Output of a DFT surrogate for real and hypothetical materials (not first-principles results):

When Sr$_{3}$Pt$_{3}$Si$_{2}$ (strontium platinum silicide) (F-43m) is calculated with ML-r2SCAN meta-GGA, the solar absorptance of an opaque sample is 49.4 %.

We ran ML-r2SCAN meta-GGA on Y$_{2}$Al$_{18}$Ni$_{4}$Pt$_{15}$ intermetallic (I-4) and found that its solar absorptance of an opaque sample is 41.4 %.